# Approximate values from a learned model for real and hypothetical materials (not first-principles results)

When a cubic YPd3(100)/fcc Cu(100) stack, fit 3 is calculated with ML-r2SCAN+rVV10 (remark: this method failed a lab check), the work of separation W_sep is 3.33 J/m².
When a tetragonal BiOCl(001)/cubic AlP(100) stack is calculated with ML-r2SCAN+rVV10 (remark: this method failed a lab check), the work of separation W_sep is 0.51 J/m².
When a monoclinic Ni3Sn4(20-1)/orthorhombic CsPbBr3(010) stack, fit 2 is calculated with ML-r2SCAN+rVV10 (remark: this method failed a lab check), the work of separation W_sep is 0.64 J/m².
When Fd-3m LaRh2(110) on Pm-3m LaPb3(110) is calculated with ML-r2SCAN+rVV10 (remark: this method failed a lab check), the work of separation W_sep is 2.58 J/m².
We ran ML-r2SCAN+rVV10 on a B1 ThSe(100)/cubic perovskite RbCaF3(110) stack (remark: this method failed a lab check) and found that its work of separation W_sep is 0.79 J/m².
We ran ML-r2SCAN+rVV10 on an orthorhombic perovskite NaMgF3(010)/tetragonal Sr2TiO4(001) stack (remark: this method failed a lab check) and found that its work of separation W_sep is 1.65 J/m².
We ran ML-r2SCAN+rVV10 on a tetragonal BiOBr(001)/hexagonal InGaO3(0001) stack, fit 2 (remark: this method failed a lab check) and found that its work of separation W_sep is 0.24 J/m².
When a rhombohedral Ba3Nb2O8(0001)/cubic GaSb(100) stack is calculated with ML-r2SCAN+rVV10 (remark: this method failed a lab check), the work of separation W_sep is 0.61 J/m².
We ran ML-r2SCAN+rVV10 on a tetragonal SnO2(100)/orthorhombic PdGe(111) stack (remark: this method failed a lab check) and found that its work of separation W_sep is 1.26 J/m².
When a tetragonal Ta3B2(110)/tetragonal PdS(001) stack is calculated with ML-r2SCAN+rVV10 (remark: this method failed a lab check), the work of separation W_sep is 3.94 J/m².
When a NaCl-type KI(110)/cubic CdTe(110) stack is calculated with ML-r2SCAN+rVV10 (remark: this method failed a lab check), the work of separation W_sep is 0.35 J/m².
We ran ML-r2SCAN+rVV10 on a hexagonal NbN(10-10)/monoclinic TiO(201) stack (remark: this method failed a lab check) and found that its work of separation W_sep is 3.62 J/m².
We ran ML-r2SCAN+rVV10 on a CuAu-type NbIr(110)/orthorhombic TiSi(110) stack (remark: this method failed a lab check) and found that its work of separation W_sep is 4.11 J/m².
When a tetragonal V8N(100)/tetragonal TaP(001) stack is calculated with ML-r2SCAN+rVV10 (remark: this method failed a lab check), the work of separation W_sep is 5.51 J/m².
When a MgCu2-type NdPt2(100)/ε-GaSe(0001) stack is calculated with ML-r2SCAN+rVV10 (remark: this method failed a lab check), the work of separation W_sep is 0.94 J/m².
We ran ML-r2SCAN+rVV10 on P63/mmc Hf2S(0001) on P63mc InN(11-20) (remark: this method failed a lab check) and found that its work of separation W_sep is 4.13 J/m².
When a hexagonal WC(10-10)/hexagonal Si3N4(0001) stack is calculated with ML-r2SCAN+rVV10 (remark: this method failed a lab check), the work of separation W_sep is 2.86 J/m².
We ran ML-r2SCAN+rVV10 on a tetragonal BaMoO4(101)/tetragonal MgH2(101) stack (remark: this method failed a lab check) and found that its work of separation W_sep is 0.56 J/m².
When a body-centered cubic Li(100)/tetragonal Nb4O5(100) stack, fit 2 is calculated with ML-r2SCAN+rVV10 (remark: this method failed a lab check), the work of separation W_sep is 2.56 J/m².
We ran ML-r2SCAN+rVV10 on a CuAu-I-type MnPt(101)/vacancy-ordered double perovskite Cs2ZrCl6(111) stack (remark: this method failed a lab check) and found that its work of separation W_sep is 0.36 J/m².
When a tetragonal Co2B(110)/hexagonal Si3N4(11-20) stack is calculated with ML-r2SCAN+rVV10 (remark: this method failed a lab check), the work of separation W_sep is 3.30 J/m².
We ran ML-r2SCAN+rVV10 on Pm-3m ZrIr3(100) on P3121 Se(10-10) (remark: this method failed a lab check) and found that its work of separation W_sep is 3.86 J/m².
When a distorted antiperovskite Ca3AsN(100)/trigonal MgCl2(0001) stack is calculated with ML-r2SCAN+rVV10 (remark: this method failed a lab check), the work of separation W_sep is 0.22 J/m².
When a tetragonal LiOH(001)/cubic ZnTe(110) stack is calculated with ML-r2SCAN+rVV10 (remark: this method failed a lab check), the work of separation W_sep is 0.14 J/m².
We ran ML-r2SCAN+rVV10 on a rhombohedral KPrS2(10-14)/orthorhombic V2MoO8(010) stack (remark: this method failed a lab check) and found that its work of separation W_sep is 0.98 J/m².
We ran ML-r2SCAN+rVV10 on a tetragonal Ba2PbO4(001)/cubic SrZrO3(100) stack, fit 4 (remark: this method failed a lab check) and found that its work of separation W_sep is 2.54 J/m².
When Fm-3m Pb(100) on P21/c ZnAs2(010) is calculated with ML-r2SCAN+rVV10 (remark: this method failed a lab check), the work of separation W_sep is 0.60 J/m².
We ran ML-r2SCAN+rVV10 on a cubic Ba2MgWO6(111)/rhombohedral Ba2NF(01-12) stack (remark: this method failed a lab check) and found that its work of separation W_sep is 1.43 J/m².
We ran ML-r2SCAN+rVV10 on R-3m RbLuS2(10-11) on Pm-3m TlBr(110) (remark: this method failed a lab check) and found that its work of separation W_sep is 0.51 J/m².
When a trigonal Sb2Te(0001)/cubic GaAs(100) stack is calculated with ML-r2SCAN+rVV10 (remark: this method failed a lab check), the work of separation W_sep is 0.54 J/m².
We ran ML-r2SCAN+rVV10 on Fm-3m Mg2Sn(111) on P212121 BaSiO3(001) (remark: this method failed a lab check) and found that its work of separation W_sep is 0.79 J/m².
When I4/mmm NbPd3(112) on P63/mmc GaSe(0001) is calculated with ML-r2SCAN+rVV10 (remark: this method failed a lab check), the work of separation W_sep is 0.82 J/m².